Estimates, from a fitted model

# ML-estimated linear thermal expansivity [10⁻⁶/K]
LuCl5 | 29.1
PtCs2O3 | 21.2
Ti0.8Ce0.2O2 | 7.6
Sr0.9Ca0.1CO3 | 22.8
ScSe13 | 22.5
Ni3As0.8P1.2O8 | 9.8
Si2.55Ge0.45Ga4 | 11.9
ErB2Rh2N | 7.2